Machine-learning estimates, not calculations

estimated r2SCAN+rVV10 gives cubic Mg2Sn(110)/orthorhombic InOF(100) a work per unit area to separate the interface into two free surfaces of 2.09 J/m2. estimated r2SCAN+rVV10 gives cubic AuZn(100)/hexagonal Ti2AlC(0001) a work per unit area to separate the interface into two free surfaces of 3.77 J/m2. estimated r2SCAN+rVV10 gives cubic C(100)/tetragonal AgGaS2(101) a work per unit area to separate the interface into two free surfaces of 2.4 J/m2. estimated r2SCAN+rVV10 predicts that hexagonal TiB2(10-11)/orthorhombic GdAlO3(001) (remark: this method failed a lab check: work of separation) has a work per unit area to separate the interface into two free surfaces of 2.07 J/m2. estimated r2SCAN+rVV10 gives delafossite PtCoO2(0001)/chalcopyrite AgGaTe2(101) (remark: this method failed a lab check: work of separation) a work per unit area to separate the interface into two free surfaces of 3.17 J/m2. estimated r2SCAN+rVV10 gives tetragonal Mo5Ge3(100)/face-centered cubic Pt(111) a work per unit area to separate the interface into two free surfaces of 3.65 J/m2. estimated r2SCAN+rVV10 gives orthorhombic MoP2(111)/cubic TiIr3(100) a work per unit area to separate the interface into two free surfaces of 4.22 J/m2. estimated r2SCAN+rVV10 predicts that cubic LuRh2(100)/trigonal Sb2Te(0001) has a work per unit area to separate the interface into two free surfaces of 2.51 J/m2. estimated r2SCAN+rVV10 gives P63/mmc Co(10-11) on C2/m Sc2Si2O7(110) (remark: this method failed a lab check: work of separation) a work per unit area to separate the interface into two free surfaces of 0.97 J/m2. estimated r2SCAN+rVV10 gives face-centered cubic Pt(110)/tetragonal ZrAl3(001) a work per unit area to separate the interface into two free surfaces of 5.72 J/m2. estimated r2SCAN+rVV10 predicts that hexagonal Mg(10-10)/CsCl-type PrMg(110) has a work per unit area to separate the interface into two free surfaces of 1.52 J/m2. estimated r2SCAN+rVV10 predicts that rhombohedral Bi4Se3(0001)/monoclinic NbSb2(20-1) has a work per unit area to separate the interface into two free surfaces of 0.54 J/m2. estimated r2SCAN+rVV10 predicts that cubic YMg(110)/face-centered cubic Rh(110) has a work per unit area to separate the interface into two free surfaces of 4.36 J/m2. estimated r2SCAN+rVV10 gives Pm-3m YZn(110) on P21/c La2SiO5(100) (remark: this method failed a lab check: work of separation) a work per unit area to separate the interface into two free surfaces of 1.39 J/m2. estimated r2SCAN+rVV10 predicts that face-centered cubic Al(110)/monoclinic In6S7(100) (remark: this method failed a lab check: work of separation) has a work per unit area to separate the interface into two free surfaces of 1.26 J/m2. estimated r2SCAN+rVV10 predicts that α-Tl(0001)/face-centered cubic Au(100) has a work per unit area to separate the interface into two free surfaces of 1.77 J/m2.